# Approximate values from a learned model for possibly hypothetical materials (not first-principles results)

We ran ML-DFT (r2SCAN) on Ta1 Zn4 Zr3 (#65) and found that its E_f is -0.19 eV atom⁻¹.
We ran ML-r2SCAN+U on Ba3 O6 W1 (#78) and found that its E_f is -2.93 eV atom⁻¹.
When La6 O17 Sr6 (#149) is calculated with ML-DFT (r2SCAN), the E_f is -3.11 eV atom⁻¹.
When Al2 Ca1 Mg1 Zn1 (#44) is calculated with ML-DFT (r2SCAN), the E_f is -0.23 eV atom⁻¹.